Surrogate-model predictions

When monoclinic Pt5Se4(001)/cubic SiGe(110) is calculated with surrogate r2SCAN+rVV10 (remark: this method failed a lab check: work of separation), the work of separation is 1.6 J/m².
We ran surrogate r2SCAN+rVV10 on Fd-3m TiW(110) [bcc (110)] on Pnma YScO3(100) (remark: this method failed a lab check: work of separation) and found that its work of separation is 2.18 J/m².
We ran surrogate r2SCAN+rVV10 on D03 LaMg3(110)/orthorhombic ZrGe2(001) and found that its work of separation is 2.3 J/m².
We ran surrogate r2SCAN+rVV10 on antifluorite Rh2P(110)/B2 LiTl(110) and found that its work of separation is 2.23 J/m².